Surrogate-model predictions

| crystal | symmetry | system | theory | remark | result |
|---|---|---|---|---|---|
| monoclinic HfO2 | P21/c | Se occupying one O site next to substitutional In on the Hf site | surrogate HSE06 | shallow levels aren't counted | thermodynamic charge transition level (+5/+3) from the valence band 0.94 eV |
| α-quartz SiO2 | - | Sb_Si-Li_i pair | surrogate HSE06 | shallow levels aren't counted | E(+2/0) − E_VBM 3.35 eV |